Machine-learning estimates, not calculations

According to ML-HSE06, the (Mg_Zn + N_i) complex in B4 zinc monoxide has an association energy for Mg_Zn^× + N_i^× -> (Mg_Zn–N_i)^× (energy cost of separating the pair) of 0.24 eV.

At the ML-predicted HSE06 level, the (Mg_La + Zn_Al) complex in rhombohedral perovskite lanthanum aluminum oxide shows an association energy for p-type limit, EF = Ev (energy cost of separating the pair) of 0.37 eV.

At the surrogate HSE06 level, the (V_C + N_i) complex in carbon [Fd-3m] shows an association energy for V_C′ + N_i′ -> (V_C–N_i)′′ (energy cost of separating the pair) of 4.83 eV.

According to estimated HSE06, migration of the W interstitial in corundum aluminium oxide [R-3c] (triply positive) has a migration barrier of 3.6 eV.

According to ML-predicted HSE06, the (Be_B + Re_B) complex in h-boron nitride (remark: shallow levels aren't counted) has an E(0/−) - E_VBM of 4.08 eV.

At the surrogate HSE06 level, the (V_Hf + Ni_i) complex in hafnium(IV) silicate [I4_1/amd] shows an association energy for V_Hf′′ + Ni_i^•• -> (V_Hf–Ni_i)^× (energy cost of separating the pair) of 4.84 eV.

At the ML-HSE06 level, the (La_Ga + C_i) complex in beta-gallia [C2/m] shows an association energy for La_Ga^× + C_i^•• -> (La_Ga–C_i)^•• (energy cost of separating the pair) of 0.12 eV.

According to estimated HSE06, the (Be_i + Fe_i) complex in α-quartz silicon(IV) oxide [P3_221] (remark: shallow levels aren't counted) has an E(4+/3+) - E_VBM of 0.3 eV.

At the ML-predicted HSE06 level, the (B_C + F_Si) complex in 4H-carborundum [P6_3mc] shows an association energy for B_C′ + F_Si^•• -> (B_C–F_Si)^• (energy cost of separating the pair) of 2.93 eV.

At the surrogate HSE06 level, the (P_O + Li_i) complex in alpha-tin(II) oxide [P4/nmm] shows an association energy for P_O′ + Li_i^• -> (P_O–Li_i)^× (energy cost of separating the pair) of 0.49 eV.

According to ML-r²SCAN, migration of the Cl_N–V_N pair in orthorhombic disilicon dinitride oxide [Cmc2_1] (triply positive) has a migration barrier of 4.41 eV.

According to ML-predicted HSE06, the (B_Sr + Sr_i) complex in tetragonal strontium titanium oxide [I4/mcm] has an association energy for neutral defects (energy cost of separating the pair) of 1.28 eV.